Surrogate-model predictions

compound; theory; remark; result
SrCuAs(10-10) grown on InP(110); surrogate r²SCAN+rVV10; -; work of separation (WoS) 1.03 J/m²
cubic TaN(100) grown on LiCl(100); surrogate r²SCAN+rVV10; this method failed a lab check: work of separation; work of separation (WoS) 0.67 J/m²
CaSnF6(01-12) grown on CdCN2(01-12); surrogate r²SCAN+rVV10; -; work of separation (WoS) 0.41 J/m²
Hf(0001) on Sc-ended ScB2(0001) (aluminium diboride structure); surrogate r²SCAN+rVV10; this method has passed no lab check, and failed one on pairs that react; interfacial cleavage energy 3.16 J/m²
P63/mmc PdTe(0001) on Cmcm CaSO4(001); surrogate r²SCAN+rVV10; this method failed a lab check: work of separation; work of separation (WoS) 0.28 J/m²
Fm-3m Ag(111) on R-3m BaTiF6(10-10); surrogate r²SCAN+rVV10; this method failed a lab check: work of separation; work of separation (WoS) 0.27 J/m²
Ti5Se4(100) grown on Gd3Ga5O12(110); surrogate r²SCAN+rVV10; this method failed a lab check: work of separation; work of separation (WoS) 1.33 J/m²
TiRu(110) grown on Zr(0001); surrogate r²SCAN+rVV10; -; work of separation (WoS) 4.34 J/m²
Re(0001) grown on K(110); surrogate r²SCAN+rVV10; -; work of separation (WoS) 1.24 J/m²
Pnma Fe3C(110) on Im-3m Li(110); surrogate r²SCAN+rVV10; -; work of separation (WoS) 1.94 J/m²
LaCu2(0001) grown on TiSi2(021) (Cmcm); surrogate r²SCAN+rVV10; -; work of separation (WoS) 2.97 J/m²
P63/m Nb3Se4(10-10) on Fm-3m Pt(100); surrogate r²SCAN+rVV10; -; work of separation (WoS) 2.54 J/m²